Within ML-DFT (r2SCAN), amorphous iron-silicon-boron (62 at.% Fe, 20 at.% Si and 18 at.% B) (remark: a learned potential made the glass) is found to have a density of 6.6 g/cc.
Within ML-r²SCAN+rVV10, Ca6NiH28C12I2N4 (space group C2/c) is found to have an effective mass of holes of 9 mₑ.
Within ML-r²SCAN+rVV10 with HSE06 band edges, monolayer SnS2 on Sc(0001) (remark: this method failed a lab check) is found to have an n-type SBH of 0.9 eV.
an iron monosilicide(101) slab (space group Pnma) was studied in ML-RPBE, where its adsorption energy of atomic hydrogen at the GGA-RPBE level equals -0.3 eV.
The (131) surface of ScRh2Si (space group Cmcm) was studied in ML-DFT (r2SCAN), where its γ_surf equals 1.8 J/m².
the TiGe2(010)/Ba2NF(0001) interface was studied in ML-r²SCAN+rVV10 with HSE06 band edges (remark: this method failed a lab check), where its n-type SBH equals 1.2 eV.
Within ML-r²SCAN+rVV10 with HSE06 band edges, a Pt3Sn(111) coating on Li2O(110) (antifluorite type) is found to have an n-type SBH of 4.0 eV.
Within ML-RPBE, an Ag3P4Pt4Si4Te3(112) slab (space group P-4m2) is found to have an adsorption energy of atomic nitrogen at the GGA-RPBE level of 0.4 eV.
Within ML-r²SCAN+rVV10, amorphous Si66Mo34 oxide (remark: a learned potential made the glass) is found to have an E-modulus of 51 GPa.
C9H9BN6O3 (space group P63/m) was studied in ML-r²SCAN+rVV10, where its m_e* equals 5 mₑ.
melt-quenched amorphous Al-Ta-Li-O (cation ratio Al:Ta:Li = 71:19:10) was studied in ML-r²SCAN+rVV10 (remark: a learned potential made the glass), where its E-modulus equals 135 GPa.
melt-quenched amorphous Si31.6B10O18.7N39.7 was studied in ML-r²SCAN+rVV10 (remark: a learned potential made the glass), where its energy of formation ΔE_f equals -1.5 eV/atom.
KSiBi2OsRuO10 (space group Cm) was studied in ML-DFT (r2SCAN), where its estimated energy band gap equals 0.4 eV.
a Bi2K8Po(013) slab (space group Immm) (from the bulk band edges) was studied in ML-DFT (r2SCAN), where its ionization energy equals 2.2 eV.
Within ML-r²SCAN+rVV10 with HSE06 band edges, the Ti2AlN(0001)/LaNbO4(110) interface (remark: this method failed a lab check) is found to have an n-type SBH of 0.8 eV.
Within ML-r²SCAN+rVV10 with HSE06 band edges, Zr on La's site in CaLaAgTe3 (space group P21/m) (in the growth that favours it most) (remark: further charges may be stable) is found to have an E_form (E_F at midgap) of 1.1 eV.